ML-r²SCAN gives tetragonal KAg<sub>4</sub>F<sub>5</sub> (potassium silver fluoride) (space group I4/m) a hole mass (in the ab plane) of 5.3 m_e.
ML-r²SCAN+rVV10 predicts that tetragonal Fr<sub>2</sub>HgBr<sub>2</sub>F<sub>2</sub> (space group I4/mmm) has a hole mass (in the ab plane) of 1.80 m_e.
ML-r²SCAN gives K3Nb3O6(InO3)2 (space group P31m) a hole mass (in the ab plane) of 4.4 m_e.
ML-r²SCAN gives tetragonal CsPb(BF<sub>4</sub>)Br<sub>2</sub> (space group P-4m2) a hole mass (in the ab plane) of 0.81 m_e.
ML-r²SCAN+rVV10 gives tetragonal SnZr<sub>2</sub>S<sub>6</sub> (tin zirconium sulfide) (space group P4<sub>2</sub>/ncm) a hole mass (in the ab plane) of 1.12 m_e.
ML-r²SCAN predicts that Sc3Mg2O5As (space group P4/mmm) has a hole mass (in the ab plane) of 0.36 m_e.
ML-r²SCAN predicts that MnAlWO6 (space group P42nm) has a hole mass (in the ab plane) of 3.9 m_e.
ML-r²SCAN+rVV10 gives Cl8Ga2NaTl (space group R-3) a hole mass (in the ab plane) of 7.3 m_e.
ML-r²SCAN predicts that tetragonal Ag<sub>2</sub>ZnTiSe<sub>4</sub> (silver zinc titanium selenide) (space group I-4) has a hole mass (in the ab plane) of 1.35 m_e.
ML-r²SCAN+rVV10 gives rhombohedral BaB<sub>2</sub>Se<sub>4</sub> (space group R-3c) a hole mass (in the ab plane) of 1.46 m_e.
ML-r²SCAN gives tetragonal Cu<sub>2</sub>CaGeSe<sub>4</sub> (space group I-42m) a hole mass (in the ab plane) of 0.84 m_e.
ML-r²SCAN gives Si3B3O9N (space group R32) a hole mass (in the ab plane) of 15.6 m_e.